1. BaIn2SiOS3 (P1): ML-r2SCAN shifted to the HSE06 gap Abbe coefficient 7.8
2. Cs3PtH5 (P4/mbm): ML-r2SCAN shifted to the HSE06 gap Abbe coefficient 18.0
3. RbNpO4 (P21): ML-r2SCAN shifted to the HSE06 gap Abbe coefficient 15.7
4. Si14H10O4 (P2/c): ML-r2SCAN+rVV10 shifted to the HSE06 gap Abbe coefficient 10.1
5. Ra2LuNpO6 (Fm-3m): ML-r2SCAN+U shifted to the HSE06 gap Abbe coefficient 34.8
6. BaCdV2O7 (Pnma): ML-r2SCAN shifted to the HSE06 gap Abbe coefficient 26.2
7. BeCu3P8O24 (Imm2): ML-r2SCAN shifted to the HSE06 gap Abbe coefficient 52.8
8. ZnInMoO4 (Imma): ML-r2SCAN+U shifted to the HSE06 gap Abbe coefficient 18.1
9. TlCoMo2O8 (Pnma): ML-r2SCAN+U shifted to the HSE06 gap Abbe coefficient 18.7
10. Na2AgPbF8 (Cmmm): ML-r2SCAN shifted to the HSE06 gap Abbe coefficient 18.4
11. C30H24Mo4Zr6Ni2O14 (P-1): ML-r2SCAN+rVV10 shifted to the HSE06 gap Abbe coefficient 10.9
12. MgMnCeO4 (Imma): ML-r2SCAN+U shifted to the HSE06 gap Abbe coefficient 8.9
13. Li3AsO4 (P-421c): ML-r2SCAN shifted to the HSE06 gap Abbe coefficient 62.1
14. TlCrO4F (C2/m): ML-r2SCAN shifted to the HSE06 gap Abbe coefficient 13.4
15. InNd3O6 (Ibam): ML-r2SCAN shifted to the HSE06 gap Abbe coefficient 35.4
16. Nb2O5 (C2/m): ML-r2SCAN+rVV10 shifted to the HSE06 gap Abbe coefficient 24.1
17. La6ZnCoH8CN4 (Imm2): ML-r2SCAN+rVV10 shifted to the HSE06 gap Abbe coefficient 9.7
18. Tl5SbO4Br2 (Amm2): ML-r2SCAN shifted to the HSE06 gap Abbe coefficient 11.4
19. ThGa2Ag2Sn2O11 (Cm): ML-r2SCAN shifted to the HSE06 gap Abbe coefficient 7.9
20. Lu7YO12 (I212121): ML-r2SCAN shifted to the HSE06 gap Abbe coefficient 47.3
21. Cs2HgSe2 (Ibam): ML-r2SCAN+rVV10 shifted to the HSE06 gap Abbe coefficient 8.8
22. RbScGeS4 (P21/m): ML-r2SCAN+rVV10 shifted to the HSE06 gap Abbe coefficient 13.6
23. C8H19ClGaSe (P-1): ML-r2SCAN+rVV10 shifted to the HSE06 gap Abbe coefficient 43.9
24. AgHfO(PO4) (C2/c): ML-r2SCAN shifted to the HSE06 gap Abbe coefficient 48.9